ML estimates for materials that may not exist

formula, space group, theory, wavelength (dip in reflectance) [nm]
magnesium indium germanide Mg2In2Ge, "P-1, triclinic", ML-r2SCAN, 587
Ba-Sr-Pd compound BaSrPd4, "F-43m, cubic", ML-r2SCAN, 432
Ba-Sc-Au compound Ba3Sc2Au4, "C2/m, monoclinic", ML-r2SCAN+rVV10, 456
Sc-Au-Al compound Sc5AuAl2, "I4/mcm, tetragonal", ML-r2SCAN, 427
HfTeS, "P3m1, trigonal", ML-r2SCAN+rVV10, 403
Mg-In-Sn compound Mg5In2Sn2, "C2/m, monoclinic", ML-r2SCAN, 641
ZrV4Mn5, P4/mmm, ML-r2SCAN, 506
Zn16Cu24Ir5Au10, C2/m, ML-r2SCAN, 458